Rough figures, taken from calculations and perturbed at random.

At the approximate DFT-HSE06 level, the energy relative to the main interface site (in place of Si, in the interior of Si) for N replacing Ge or Si at the interface between Si0.75Ge0.25 and the Si(001) substrate (1.69×10¹⁴ cm⁻²) (remark: another sort of site lies lower; the alloy is an ordered stand-in; a nearly equal site gives another shift) is about 0.09 eV.
According to approximate r2SCAN+rVV10 with HSE06 band edges, the electron barrier from the lower sheet into the upper for LaOBr on In2Se3-oct equals about 3.45 eV.
The predicted binding energy (positive if they attract) (between neutral defects) for the silicon–titanium complex (Si_Hf–Ti_Hf) in orthorhombic hafnium oxide (HfO2) (#29), using approximate DFT-HSE06, is 0.7 eV.
Based on approximate DFT-r2SCAN, the migration barrier (in all three dimensions) for vacancy-mediated lithium diffusion on the magnesium sublattice in rock-salt magnesium oxide (q = -3) (remark: The guest and the vacancy have formal charges of one sign, so they may repel, and be kept together only by the definition) is estimated at about 1.39 eV.
Approximate DFT-HSE06 predicts the binding energy (positive if they attract) (between neutral defects) for Al on Zr's site next to F on O's site in HfZrO4 (Pc, an ordered alloy) to be about 4.75 eV.
[approximate PBE0] The binding energy (positive if they attract) (N_O(-1) + Ti_Hf(-2) → N_O–Ti_Hf(-3)) for the nitrogen–titanium complex (N_O–Ti_Hf) in tetragonal hafnium silicate (HfSiO4) (#141) is -1.2 eV.
This section concerns the aluminum–vacancy complex (Al_Zr–Va_O) in monoclinic zirconia (#14), whose lowest energy found relative to the nearest pair (charge +1, 4.81 Å apart) in approximate DFT-r2SCAN is 1.04 eV.
The binding energy (positive if they attract) (between neutral defects) that approximate DFT-HSE06 assigns to the beryllium–vacancy complex (Be_In–Va_In) in zinc-blende indium phosphide (remark: Be_In–v_In(0) can rearrange into a lower defect; the host may rearrange around Be_In–v_In(0); Be_In–v_In can rearrange into a lower defect; v_In(0) can rearrange into a lower defect; the host may rearrange around v_In(0); v_In can rearrange into a lower defect) is 2.4 eV.
In this work, the electron barrier from the lower sheet into the upper for the 2D heterostructure PtTeS/MoTe2 (remark: unreliable, as it has next to no gap) at the approximate r2SCAN+rVV10 with HSE06 band edges level is about -1.2 eV.
